ML-r²SCAN+U gives O₄RhTa (I4₁md) (remark: without LO-TO splitting) a highest phonon wavenumber at q = 0 (without LO–TO splitting) of 843 cm-1.
an ML model of a learned potential predicts that amorphous Ta₀.₄₉Ti₀.₄Sc₀.₁₁O₂.₁₉ has a density ρ of 5.59 g/cc.
ML-r²SCAN with HSE06 band edges gives the O vacancy (V_O) in CeK₂O₉Si₃ (P6₃/m) (growth conditions most conducive to defect formation) (remark: further charges may be stable) a formation energy ΔE_f with the Fermi level at the center of the bandgap of 0.48 eV.
ML-r2SCAN gives the (001) surface of W4Tc (I4/m) a work function Φ of 4.18 eV.
ML-HSE06 gives MnRb₄S₄ (P4₂/nmc) a predicted energy band gap of 0.84 eV.
ML-r²SCAN+rVV10 with HSE06 band edges predicts that a film of tetragonal W₅Si₃ (101) on hexagonal GaN (101̄0) (remark: this method failed a lab check) has an n-type Schottky barrier height of 0.98 eV.
ML-r2SCAN predicts that GaInS₃ (Pnma) (300 K) has a lattice contribution to thermal conductivity in the isotopically pure limit of 4.3 W m-1 K-1.
ML-r²SCAN+rVV10 predicts that a Sb (0001)/KCl (110) stack (remark: this method failed a lab check) has a work of separation W_sep of 0.19 J m⁻².